Neural-network predictions (not calculations).

Crystal; Symmetry; System; Method; Remark; Result
ZnSnF6(01-12) [R-3] on top of KCuO2(010) [Cmcm]; -; -; ML-r²SCAN+rVV10; this method failed a lab check; ideal work of separation (W_sep) 0.23 J m-2
Be4SiP4; P-42m; vanadium on the Be site; an ML model of the study of a defect (r²SCAN, against HSE06's band edges); further charges may be stable; energy of formation of the defect with the Fermi energy at the gap centre, in the growth limit that favours it 1.72 eV
amorphous In76Ti14Ta10 oxide; -; -; ML-r²SCAN+rVV10; a learned potential made the glass; density 6.74 g/cm^3
Mn3GeN; I4/mcm; -; ML-r2SCAN meta-GGA; -; Drude plasma energy ħΩ_p 2.36 eV
amorphous Ge21Si12Ga2Te65; -; -; ML-r²SCAN+D3; a learned potential made the glass; predicted electronic gap not counting tail states 1.03 eV
KHgF3(110) [Pm-3m] grown on AlSb(110) [F-43m]; -; -; ML-r²SCAN+rVV10 with HSE06 band edges; -; band offset VBM(KHgF3) − VBM(AlSb) -1.82 eV
RbCl(100) [Fm-3m] covered by Hf2S(0001) [P6_3/mmc]; -; -; ML-r²SCAN+rVV10 with HSE06 band edges; this method failed a lab check; n-type SBH 0.65 eV
C36H29N3O8; P1; -; ML-HSE06 hybrid DFT; -; predicted bandgap 2.97 eV
Rb2AlIn3As6; P-6; -; ML-r²SCAN+rVV10; -; isotropic average of the lattice thermal conductivity tensor at room temperature without isotopic disorder (phonon Boltzmann equation, r2SCAN meta-GGA) 1.74 W m⁻¹ K⁻¹
Y12Zr7Sb3S21; Pnnm; -; ML-r2SCAN meta-GGA; -; predicted bandgap 0.00 eV
ZrO2 with a crystalline RuN overlayer, with 4.5 interfacial O atoms per nm²; -; -; ML-r2SCAN meta-GGA; a learned potential made the glass; W_sep (unrelaxed) 2.99 J m-2
NaHg4SbTe3; R3; -; ML-r²SCAN+rVV10; -; bulk elastic modulus 28.7 GPa
Cs8Ta9In12Sb6O5; I4mm; (110) surface; ML-r2SCAN meta-GGA; -; surface energy per unit area 0.39 J m-2
BaLa2Te4; Pnma; (102) surface; ML-r2SCAN meta-GGA; -; surface energy per unit area 0.48 J m-2
Pd4Ag3; Immm; -; ML-r2SCAN meta-GGA; -; modulus of rigidity (G) 44.3 GPa
W(111) [Pm-3n] on top of La(0001) [P6_3/mmc]; -; -; ML-r²SCAN+rVV10; this method failed a lab check; ideal work of separation (W_sep) 3.66 J m-2
Hf2VRe3; R-3m; (10-17) surface; ML-r2SCAN meta-GGA; -; surface energy per unit area 3.18 J m-2
amorphous C77P13Sr10 oxide; -; -; ML-r²SCAN with HSE06's shift; "a learned potential made the glass; this method failed a lab check"; predicted Tauc gap 6.34 eV
LiCuNpS3; Cmcm; T/K = 300; ML-r2SCAN meta-GGA; -; isotopically pure lattice thermal conductivity 3.5 W m⁻¹ K⁻¹
a-Hf0.81Ti0.19Ox; -; -; ML-r2SCAN meta-GGA; a learned potential made the glass; static relative permittivity 20.8
Ba0.5Sr0.5Hf0.25Sn0.75O3/BaZrO3, (001) orientation, at the in-plane lattice constant of NdScO3; -; -; an ML model of a dielectric-dependent hybrid + spin-orbit coupling; this method failed a lab check; band offset CBM(BaZrO3) − CBM(Ba0.5Sr0.5Hf0.25Sn0.75O3) 0.33 eV
CdSnAsP; I212121; -; ML-r²SCAN and r²SCAN+rVV10; -; optical dielectric constant 12.5
Mg2Sn(110) [Fm-3m] covered by AuZn(110) [Pm-3m]; -; -; ML-r²SCAN+rVV10 with HSE06 band edges; this method failed a lab check; n-type SBH 0.02 eV
Y2TiInN4; P4/mmm; -; ML-r2SCAN meta-GGA; -; electrical resistivity at 300 K 46.3 μΩ cm